Estimates, from a fitted model

For each compound: ML-estimated Vickers hardness [GPa]; ML-estimated heat of formation [eV/atom]; ML-estimated shear modulus [GPa]
Li₂CdBi₂O₅: 3.81 -1.5 28.1
CCo₃Y: 6.6 -0.30 71
Mg2.99Y0.01Sb1.77Bi0.23: 0.62 -0.48 15.2
Ni₇B₅: 12.3 -0.31 97
GdCr2Ge2 (I4/mmm): 4.51 -0.50 48.4
Sc₅Ni₃: 4.56 -0.43 28.1
In₂FeS₃.₉₅O₀.₀₅: 3.16 -0.70 23.2
Gd₁₀IrAl₃: 2.46 -0.41 27.7
SmCuSn₂: 2.58 -0.57 34.5
YbMg₂Al₂: 2.96 -0.26 32.8
BaCe₂SeO₇: 5.7 -2.9 40.4
Ho4As6O21 (I213): 6.2 -2.4 55
Ta₀.₈₆₁₃Zr₀.₀₀₈₇B₂: 27.0 -0.66 226
Ag₄SeS₄I₂: 0.90 -0.14 9.2
NiAsCo: 3.03 -0.28 52
C₅HfZr₄: 25.0 -1.1 171
V₇Ni₁₀: 3.94 -0.15 82
W3Mo0.25V0.75: 6.0 -0.06 138
In0.92Al0.08: 0.472 -0.04 8.0
Ca₀.₉₃₁Sn₀.₁₅Mg₁.₉₁₁Al₀.₀₀₈: 2.43 -0.21 21.6
Pd₂.₉₃Au₀.₀₇Pb: 2.30 -0.30 48.5
SrBe2Bi2: 2.66 -0.29 29.0
HfO: 16.2 -2.8 132
Zr₀.₃₇Ti₀.₆₃: 2.34 -0.03 36.8
Cd0.18Hg0.82Se: 0.473 -0.30 15.2
TiPt2Rh: 4.40 -0.77 133
MoC: 23.0 -0.19 238
Mo₅Pb₃: 3.50 0.25 54
SrMn₂I₂: 1.36 -1.0 13.2
V₃Ag: 4.52 0.12 61
HfNbTaNZrIn₅: 3.76 -0.48 63
RbRhSe₃: 1.78 -0.71 15.8